triclinic Hf2Th2Te2H2S5 (space group #2) was studied in ML-r2SCAN+rVV10, where its CB1–CB2 separation equals 0.25 eV. Within ML-r2SCAN+rVV10, orthorhombic Cu2Ge3As2Te2 (space group #36) is found to have a negative ratio of transverse to axial strain of 0.273. Within ML-r2SCAN, orthorhombic BaCd2(SiO3)2F2 (space group #63) is found to have a sum of IR intensities of 6938 km/mol. monoclinic BaMgP3O2N5 (space group #14) was studied in ML-r2SCAN+SOC, where its spin splitting ΔE_VB equals 0.00 meV. the SrN2O6(100)/PrOCl(001) heterojunction was studied in ML-r2SCAN+rVV10 with HSE06 band edges (remark: 4f levels left out), where its CBO (SrN2O6 − PrOCl) equals -1.79 eV. Within ML-r2SCAN, Ba6CdHf(BO3)6 (space group R-3) is found to have a net spin moment of 0.000 μB/atom. Within ML-r2SCAN, orthorhombic Gd6Y6InSb3O27 (space group #74) (at T = 300 K) is found to have a lattice thermal diffusivity of 0.90 mm²/s. Within ML-HSE06, orthorhombic Ni5ZrO4(PrO3)2 (space group #26) (remark: 4f moments left out) is found to have a μ_0M_s of 0.002 T. the junction between AlGaP (12.5% Al) and AlGaP (81.25% Al), (001) orientation, at the in-plane lattice constant of GaP was studied in ML-HSE06+SOC, where its predicted energy gap of Al0.8125Ga0.1875P equals 2.21 eV. NbAs (space group P-6m2) was studied in ML-r2SCAN, where its L* equals 75.8. LiFeSe2 (space group P-42m) was studied in ML-r2SCAN+rVV10, where its cell volume per atom equals 22.7 Å3/atom. orthorhombic Fe2Ni5Pt (space group #55) was studied in ML-r2SCAN, where its percentage of solar radiation absorbed by an opaque slab equals 32.5 %.